Eu2SbCl in Pccm, orthorhombic was studied in ML-r2SCAN meta-GGA, where its predicted band gap Eg equals 0.00 eV.

Within ML-vdW-DF-cx, BiScS3 in R3m is found to have a predicted band gap Eg of 1.34 eV.

Within ML-r²SCAN+rVV10, potassium hexabromotellurate(IV) in P2_1/c, monoclinic is found to have a predicted band gap Eg of 2.39 eV.

Within ML-r2SCAN meta-GGA, AgIrBr2F4 in Cmmm, orthorhombic is found to have a predicted band gap Eg of 0.00 eV.

Np3Ge4B4Pd3Pb3O32 in P-31c was studied in ML-TASK, where its predicted band gap Eg equals 0.99 eV.

Within ML-r2SCAN meta-GGA, V2SiAg2Ru2O13 in Amm2, orthorhombic is found to have a predicted band gap Eg of 0.13 eV.

Within ML-r2SCAN meta-GGA, MgHf3Ru8 in R3m, rhombohedral is found to have a predicted band gap Eg of 0.00 eV.

Within ML-r²SCAN+rVV10, Ba3MgC3O10 in Cc, monoclinic is found to have a predicted band gap Eg of 5.22 eV.